Estimates, from a fitted model

Columns: ML-estimated band gap [eV]; ML-estimated melting temperature [K]; ML-estimated total thermal conductivity [W/(m K)]; ML-estimated volume per atom [Å³]
Ag2NaSbSe4 = 1.56, 820, 0.414, 26
Sc0.4Sb1.6Se3 = 0.88, 1000, 0.85, 26
CuInS1.68Se0.32 = 1.34, 1300, 2.98, 22
Mo0.48S2W0.52 = 2.02, 1600, 77, 17.8
CsCa2Mo3O10 = 2.03, 1400, 2.09, 15.7
As0.02P0.98 = 0.46, 840, 16.9, 20
Sc2PN3 = 2.23, 1900, 9.2, 11.6
Ca6Gd4Mg3O27Si6 = 6.71, 1900, 2.44, 12.0
AgAlSr2Te4 = 1.67, 1300, 0.68, 31
Mg3NiS4 = 1.82, 1700, 3.09, 17.1
Sn2SbS0.72Se1.28Cl3 = 1.91, 640, 0.62, 28
Ca3In0.05B1.95O6 = 6.21, 1700, 3.11, 11.7
KPrCdS3 = 3.00, 1400, 1.37, 27
Nd3Tl3RuC4S10 = 2.05, 1100, 0.75, 23
Bi2KSe5Tm = 0.79, 1200, 0.63, 29
Fe2O7Sr4 = 2.04, 1900, 4.06, 14.1
Ge0.85Ti0.15O2 = 4.00, 1400, 6.2, 10.8
B2Cd4I3 = 2.44, 780, 3.52, 26
CsI0.5Br0.5 = 6.31, 880, 0.82, 44
H1.8F0.2 = 12.20, 51, 3.17, 11.5
Bi2CoO9V2 = 1.68, 1200, 1.45, 13.2
CsO2Yb = 4.24, 2000, 2.46, 18.1
Ge0.1Pb0.9S = 0.84, 1100, 0.87, 26
CsO4Ru = 1.14, 780, 1.52, 21
Br2Cl6Cs2PbPt = 1.94, 690, 0.374, 31
Ba2Tm0.05Ho0.95InS5 = 2.91, 1600, 0.95, 26
NO2RuY = 0.39, 1800, 4.82, 11.8
As2CO8Tb = 5.36, 1300, 3.79, 13.2
CaZrO0.21S2.79 = 2.24, 1600, 1.51, 21
GaP0.94Sb0.06SeS3 = 2.89, 960, 1.94, 24
K5GdW4O16 = 4.32, 1300, 1.64, 16.8
TlMn0.06Zn0.94P3O9 = 5.07, 1000, 1.58, 14.3